Estimates for ideal, clean interfaces

With ML-estimated r2SCAN+rVV10, we obtain for a film of MoN(10-10) on LiPb(10-11) a work of interfacial separation of 1.7 J m-2.
Calculations on a film of TmTl(111) on c-BN(111)A with ML-estimated r2SCAN+rVV10 (remark: this method failed a lab check: work of separation) yield a work of interfacial separation of 3.1 J m-2.
Calculations on a film of Ni3S2(21-31) on Mg3Sb2(10-11) with ML-estimated r2SCAN+rVV10 (remark: this method failed a lab check: work of separation) yield a work of interfacial separation of 0.7 J m-2.
With ML-estimated r2SCAN+rVV10, we obtain for C2/m NbSb2(001) on Fd-3m LaPt2(100) a work of interfacial separation of 2.7 J m-2.
With ML-estimated r2SCAN+rVV10, we obtain for a film of cubic La(110) on Nb2C(100) a work of interfacial separation of 3.1 J m-2.
With ML-estimated r2SCAN+rVV10, we obtain for a film of TaSb2(20-1) on BaMg2As2(10-11) (remark: this method failed a lab check: work of separation) a work of interfacial separation of 0.7 J m-2.
With ML-estimated r2SCAN+rVV10, we obtain for a film of V2C(010) on Pt2Si(112) a work of interfacial separation of 3.7 J m-2.
Calculations on Li(110) on top of Zr-terminated CaZrO3(010) with ML-estimated r2SCAN+rVV10 (remark: this method failed a lab check: a work of adhesion's change between two substrates) yield a work of separation (WoS) of 1.2 J m-2.
With ML-estimated r2SCAN+rVV10, we obtain for a film of Pb(111) on Ir4Si5(001) a work of interfacial separation of 2 J m-2.
With ML-estimated r2SCAN+rVV10, we obtain for a film of NaYS2(0001) on GaP(111)A a work of interfacial separation of 0.7 J m-2.
With ML-estimated r2SCAN+rVV10, we obtain for a film of In(110) on LiGa(100) a work of interfacial separation of 1.2 J m-2.
Calculations on a film of LaPt2(100) on PbS(100) with ML-estimated r2SCAN+rVV10 (remark: this method failed a lab check: work of separation) yield a work of interfacial separation of 1.5 J m-2.
With ML-estimated r2SCAN+rVV10, we obtain for a film of Ni3P(110) on ZnSnSb2(110) (remark: this method failed a lab check: work of separation) a work of interfacial separation of 1.5 J m-2.
Calculations on Fm-3m NaBr(100) on Fm-3m CdO(100) with ML-estimated r2SCAN+rVV10 yield a work of interfacial separation of 0.4 J m-2.
With ML-estimated r2SCAN+rVV10, we obtain for Re(0001) on top of WSi2(110) (remark: this method has passed no lab check, and failed one on pairs that react) a work of separation (WoS) of 4.8 J m-2.
Calculations on a film of GaO2H(100) on hexagonal BN(0001) with ML-estimated r2SCAN+rVV10 yield a work of interfacial separation of 0.3 J m-2.
With ML-estimated r2SCAN+rVV10, we obtain for a film of NdMg2(111) on YB12(111) a work of interfacial separation of 3.6 J m-2.
Calculations on Au(001) on top of MoSi-terminated Mo3Si(001) with ML-estimated r2SCAN+rVV10 (remark: this method has passed no lab check, and failed one on pairs that react) yield a work of separation (WoS) of 2.9 J m-2.
Calculations on Pnma BaSi2O5(100) on Pnma GeSe(100) with ML-estimated r2SCAN+rVV10 yield a work of interfacial separation of 0.4 J m-2.
With ML-estimated r2SCAN+rVV10, we obtain for a film of HoTl(100) on Ba3P4(110) (remark: this method failed a lab check: work of separation) a work of interfacial separation of 1.8 J m-2.
Calculations on a film of Zr3AlN(001) on Ca3SiO(110) with ML-estimated r2SCAN+rVV10 (remark: this method failed a lab check: work of separation) yield a work of interfacial separation of 1.6 J m-2.
Calculations on a film of Na2O(111) on Y3TaO7(110) with ML-estimated r2SCAN+rVV10 yield a work of interfacial separation of 0.9 J m-2.
Calculations on a film of Ti4O5(100) on ZrSiO4(100) with ML-estimated r2SCAN+rVV10 (remark: this method failed a lab check: work of separation) yield a work of interfacial separation of 1.5 J m-2.
With ML-estimated r2SCAN+rVV10, we obtain for Fd-3m La2Sn2O7(100) on Fm-3m CdO(100) a work of interfacial separation of 1.1 J m-2.